Surrogate-model predictions

At the ML-r2SCAN+rVV10 level, a film of AgCu$_2$PS$_4$ (010) (Pmn2$_1$) on Cu$_3$PSe$_4$ (010) (Pmn2$_1$) shows an ideal work of separation (W$_{sep}$) of 0.76 J/m².
According to ML-r2SCAN+rVV10, Fm-3m AgCl(110) on Pnnm OsAs2(010) has an ideal work of separation (W$_{sep}$) of 1.21 J/m².
At the ML-r2SCAN+rVV10 level, a film of Os (0001) (P6$_3$/mmc) on MgF$_2$ (110) (P4$_2$/mnm) (remark: this method failed a lab check: work of separation) shows an ideal work of separation (W$_{sep}$) of 0.7 J/m².
At the ML-r2SCAN+rVV10 level, a film of Ta$_5$Si$_3$ (110) (I4/mcm) on BeF$_2$ (10-10) (P3$_1$21) (remark: this method failed a lab check: work of separation) shows an ideal work of separation (W$_{sep}$) of 1.28 J/m².
According to ML-r2SCAN+rVV10, a film of V$_2$AlC (0001) (P6$_3$/mmc) on Ir (111) (Fm-3m) has an ideal work of separation (W$_{sep}$) of 6.62 J/m².
According to ML-r2SCAN+rVV10, a film of HfC (100) (Fm-3m) on Ni$_3$Sn$_4$ (20-1) (C2/m) has an ideal work of separation (W$_{sep}$) of 1.67 J/m².
According to ML-r2SCAN+rVV10, P63/mmc Pm(0001) on F-43m Li2AgSb(110) (remark: this method failed a lab check: work of separation) has an ideal work of separation (W$_{sep}$) of 1.73 J/m².
According to ML-r2SCAN+rVV10, a film of Nb$_3$Sn (100) (Pm-3n) on K$_2$Se$_3$ (010) (Cmc2$_1$) (remark: this method failed a lab check: work of separation) has an ideal work of separation (W$_{sep}$) of 2.82 J/m².
At the ML-r2SCAN+rVV10 level, a film of InS (010) (Pnnm) on Si$_2$N$_2$O (110) (Cmc2$_1$) shows an ideal work of separation (W$_{sep}$) of 1.36 J/m².
According to ML-r2SCAN+rVV10, a film of In (001) (I4/mmm) on Ba$_3$SnO (100) (Pm-3m) has an ideal work of separation (W$_{sep}$) of 1.39 J/m².
At the ML-r2SCAN+rVV10 level, a film of Sr$_3$SnO (100) (Pm-3m) on YSe (100) (Fm-3m) shows an ideal work of separation (W$_{sep}$) of 0.88 J/m².
According to ML-r2SCAN+rVV10, a film of Ca$_2$GeO$_4$ (010) (Pnma) on NaNO$_3$ (10-11) (R-3c) has an ideal work of separation (W$_{sep}$) of 1.05 J/m².
According to ML-r2SCAN+rVV10, a film of Tb (10-10) (P6$_3$/mmc) on LaZn$_5$ (0001) (P6/mmm) has an ideal work of separation (W$_{sep}$) of 2.69 J/m².
At the ML-r2SCAN+rVV10 level, a film of PbF$_2$ (110) (Fm-3m) on CoO (100) (Fm-3m) shows an ideal work of separation (W$_{sep}$) of 0.84 J/m².
At the ML-r2SCAN+rVV10 level, Fm-3m SrS(100) on P-62m NaO(10-10) shows an ideal work of separation (W$_{sep}$) of 0.92 J/m².
At the ML-r2SCAN+rVV10 level, R-3m KPrS2(0001) on I-42d AgGaTe2(101) shows an ideal work of separation (W$_{sep}$) of 0.31 J/m².